# A fitted model's guesses for possibly hypothetical materials (not first-principles results)

CaSiO3 (P-1), Sn on O's site, in the growth that favours it most by ML-r2SCAN with HSE06 band edges (remark: further charges may be stable) -> formation energy with the Fermi level at midgap 3.7 eV
BiO6PtSb (P-31c, No. 163), H_i defect, in the growth that favours it most by ML-r2SCAN with HSE06 band edges (remark: further charges may be stable) -> formation energy with the Fermi level at midgap 0.8 eV
O7Ra3Zr2 (Fmm2, No. 42), Ra_i defect, in the growth that favours it most by ML-r2SCAN with HSE06 band edges (remark: further charges may be stable) -> formation energy with the Fermi level at midgap 2.4 eV
Al2HfS5 (Pnma, No. 62), V_Hf defect, in the growth that favours it most by ML-r2SCAN with HSE06 band edges (remark: further charges may be stable) -> formation energy with the Fermi level at midgap 2.7 eV
BeZnSi2As4 (I-4), Pd on Be's site by an ML model of the study of a defect (r2SCAN, against HSE06's band edges) (remark: further charges may be stable) -> defect formation energy at mid-gap under the most favorable growth conditions 1.2 eV
O6RuSbZn (P42nm, No. 102), V_Sb defect, in the growth that favours it most by ML-r2SCAN with HSE06 band edges (remark: further charges may be stable) -> formation energy with the Fermi level at midgap 7.0 eV
CdS2 (Pa-3), Br on S's site, in the growth that favours it most by ML-r2SCAN with HSE06 band edges (remark: further charges may be stable) -> formation energy with the Fermi level at midgap 1.0 eV
chalcopyrite silver gallium telluride, H_i defect, in the growth that favours it most by ML-r2SCAN+rVV10 with HSE06 band edges (remark: further charges may be stable) -> formation energy with the Fermi level at midgap 1.9 eV